Machine-learning estimates, not calculations

ML-r2SCAN+rVV10 predicts that hexagonal ScB2(11-20) with a fcc Ni(100) overlayer has an ideal work of separation (W_sep) of 4.2 J m⁻².

ML-r2SCAN+rVV10 predicts that P63/mmc Cd(10-11) on Pn-3m Cu2O(110) (remark: this method failed a lab check: work of separation) has an ideal work of separation (W_sep) of 1.6 J m⁻².

ML-r2SCAN+rVV10 predicts that cubic CsBr(110) with a rhombohedral RbSmO2(0001) overlayer has an ideal work of separation (W_sep) of 0.2 J m⁻².

ML-r2SCAN+rVV10 gives R-3m Bi(01-12) on R-3m Ba3V2O8(0001) (remark: this method failed a lab check: work of separation) an ideal work of separation (W_sep) of 0.3 J m⁻².